Values estimated by a neural network for possibly hypothetical materials (not simulated directly).

[ML-r²SCAN+rVV10 with HSE06 band edges] monolayer SnSe2 on Ag(110) (remark: this method failed a lab check): n-SBH = 0.02 eV
[ML-r²SCAN+U] Mg6ZrSeF10 (I213, cubic) (remark: without LO-TO splitting): ω_max(Γ) = 493 1/cm
[ML-DFT-r2SCAN] Mn3Fe9Ga4 (Amm2), (011) surface: surface formation energy = 1.82 J/m^2
[ML-DFT-r2SCAN] Zr10GeSb6 (Cm, monoclinic): plasma frequency = 2.19 eV